Machine-learning estimates, not calculations

Q: What does ML-predicted r2SCAN+rVV10 give for tetragonal CoPt (001) grown on orthorhombic Mo₂C (111)?
A: The work of separation is 4.37 J/m2.

Q: What does ML-predicted r2SCAN+rVV10 give for Be(0001) on RuSi(110) (caesium chloride structure) (remark: this method has passed no lab check, and failed one on pairs that react)?
A: The work of separation is 3.18 J/m2.

Task: estimate the ML-predicted r2SCAN+rVV10 result for the Nb (110)/Mo₂C (101) interface (remark: this method has passed no lab check, and failed one on pairs that react).
Answer: work of separation 4.65 J/m2

Q: What does ML-predicted r2SCAN+rVV10 give for orthorhombic Bi₂SiO₅ (110) grown on cubic NaCl (100)?
A: The work of separation is 0.23 J/m2.

Q: What does ML-predicted r2SCAN+rVV10 give for cubic ThTe (110) grown on rhombohedral CaSnO₃ (0001) (remark: this method failed a lab check: work of separation)?
A: The work of separation is 0.81 J/m2.

Q: What does ML-predicted r2SCAN+rVV10 give for tetragonal FePt (001) grown on TiO₂ (110) [P4₂/mnm] (remark: this method failed a lab check: work of separation)?
A: The work of separation is 1.91 J/m2.

Q: What does ML-predicted r2SCAN+rVV10 give for monoclinic NbTe₂ (201̄) grown on 4H SiC (112̄0) (remark: this method failed a lab check: work of separation)?
A: The work of separation is 0.43 J/m2.

Q: What does ML-predicted r2SCAN+rVV10 give for cubic Ba₃SnO (100) grown on cubic SrO (100) (remark: this method failed a lab check: work of separation)?
A: The work of separation is 0.69 J/m2.